Estimates, from a fitted model

For each compound: ML-estimated formation enthalpy per atom [eV/atom]; ML-estimated highest phonon frequency [cm-1]; ML-estimated thermal conductivity k [W/(cm K)]
GdHg2 intermetallic = -0.53 120 0.13
YLu intermetallic = -0.10 136 0.14
lead tetrabromide (space group Pa-3, no. 205) = -0.57 224 0.0048
LaGa3 intermetallic = -0.59 211 0.22
Nd3GaS6 = -2.03 365 0.014
HfAl0.23Zn2.77 = -0.31 266 0.23
Ti3B4O12 = -2.91 1348 0.069
Ge2VS = -0.49 354 0.13
beryllium hafnium oxide (Be2HfO4) = -3.41 996 0.079
SnCl4 = -1.07 402 0.013
Ca6Br4O2 = -2.37 367 0.10
hafnium silicide (Hf5Si3) = -0.85 389 0.18
terbium yttrium oxide (Tb4Y6O15) = -3.91 613 0.061
Y3Si4 = -0.79 394 0.12
SrBr2H4O2 = -1.55 2601 0.012
FeH6NO7 = -0.90 3358 0.018
vanadium fluoride (V2F5) = -3.17 602 0.031
MnO4Sc2 = -3.40 653 0.073
O2H8SnCl6 = -0.90 2553 0.0078
Sr0.21Yb0.1Er0.015F2.79 = -1.54 885 0.012
calcium dichromate = -2.08 1005 0.029
Te4Sb3 = -0.12 164 0.027
zirconium vanadium selenide (Zr3V3Se) = -0.51 307 0.034
FeF5 = -1.70 750 0.019
ErNb2 intermetallic = -0.02 221 0.13
CsTa4N7 = -1.07 888 0.048
praseodymium cobalt selenide (PrCoSe3) = -1.23 242 0.012
CaPd intermetallic = -0.66 163 1.2
CaTlCl3 = -2.08 256 0.0069
CsSi3 = -0.10 543 0.029
gallium manganese oxide (Ga1.97Mn0.03O3) = -2.26 766 0.12
LuAu5 intermetallic (space group F-43m, no. 216) = -0.40 184 0.37